Estimated by a model fitted to DFT

Q: What does estimated r2SCAN+rVV10 give for an YbHg(110)/Mo2N(101) junction?
A: The work of separation is 2.71 J/m^2.

Q: What does estimated r2SCAN+rVV10 give for Y(0001) on Al-ended AlB2(0001) (aluminium diboride structure) (remark: this method has passed no lab check, and failed one on pairs that react)?
A: The work of separation is 2.84 J/m^2.

Task: estimate the estimated r2SCAN+rVV10 result for a PrH2(110)/PaIr3(110) junction.
Answer: work of separation 3.78 J/m^2

Task: estimate the estimated r2SCAN+rVV10 result for P4/mmm PdHg(101) on Fm-3m HfC(100).
Answer: work of separation 1.7 J/m^2